Machine-learning estimates for possibly hypothetical materials (not calculations).

ML-DFT-r2SCAN run on amorphous SiO₂/HfO₂ with a mixed-oxide dipole layer (50% Ga, 50% Bi) (remark: a learned potential made the glass; this method failed a lab check; the HfO2 is largely crystalline) finished: threshold shift = -0.378 V
ML-r2SCAN+rVV10 run on cubic CuI(110) deposited on VB₂(101̄1) (remark: this method failed a lab check) finished: work of separation = 0.83 J/m²
ML-DFT-r2SCAN run on SrPoTe₃ [Pna2₁], (010) slab finished: ionization potential = 5.16 eV
ML-r2SCAN+rVV10 run on WO₃(001) deposited on TmNiSb(100) (remark: this method failed a lab check) finished: work of separation = 1.58 J/m²
ML-r2SCAN+rVV10 run on Zn(0001) on N-ended Ti3AlN(001) (antiperovskite structure) (remark: this method failed a lab check) finished: work of separation = 1.71 J/m²
ML-r2SCAN+rVV10 with HSE06 band edges run on SrMoO₄(112) with a Nb(110) overlayer finished: electron barrier = 0.70 eV
ML-r2SCAN+rVV10 with HSE06 band edges run on CsF(110)/hexagonal MoTe₂(0001) heterojunction finished: valence offset (film less substrate) = -2.13 eV
ML-DFT-r2SCAN run on Sr2Rh3Ge5 [Ibam] finished: resistivity at 300 K = 91 μΩ cm
ML-DFT-HSE06 run on gallium(III) phosphide (GaP) [F4̄3m], Mg on the Ga site (remark: further charges may be stable) finished: transition level above valence band (0/-1) = 0.05 eV
ML-DFT-r2SCAN run on Zr8ScVCdPd6 [P4/mmm] finished: bulk modulus = 125 GPa
an ML model of the study of a defect (r2SCAN+rVV10, against HSE06's band edges, with one trapped carrier's self-interaction removed) run on CdAlAsSe [R3m], In on the Cd site (remark: further charges may be stable) finished: defect's formation energy in mid-gap, under the growth that favours it = 0.00 eV
ML-DFT-r2SCAN run on non-crystalline Zr–Ba–Nb–O (18.6 at.% Zr, 15.5 at.% Ba, 3.8 at.% Nb and 62.1 at.% O) (remark: a learned potential made the glass) finished: static dielectric constant = 17.6
ML-r2SCAN+rVV10 run on Pb₂CdUS₆ [R3], T = 300 K finished: isotopically pure lattice thermal conductivity = 1.09 W/(m K)
ML-DFT-r2SCAN run on BaAg₂In₂ [I4/mmm] finished: energy of formation = -0.35 eV per atom
ML-r2SCAN+rVV10 run on gallium sesquisulfide (Ga₂S₃) [C222₁] finished: bulk modulus = 39.4 GPa
ML-DFT-r2SCAN run on CaMnTiN3 [C2/c] finished: shear modulus = 76 GPa